Values estimated by a neural network for possibly hypothetical materials (not first-principles results).

InSc2N3(10-10) surface (P63/mcm, no. 193) by ML-r²SCAN -> E_surf 1.31 J m⁻²
Cu7LiTe12 (Cmc21, no. 36) by ML-HSE06+D3 -> predicted band gap 0.00 eV